Machine-learning estimates, not calculations

[estimated HSE06 hybrid DFT] α-quartz SiO2 (P3221), F on O's site next to S on O's site: binding energy (positive if they attract) (Fermi level at mid-gap) = 0.59 eV
[surrogate HSE06 hybrid DFT] monoclinic hafnium oxide, Be_Hf-Fᵢ: binding energy (positive if they attract) (Be_Hf(-2) + F_i(-1) → Be_Hf–F_i(-3)) = 0.06 eV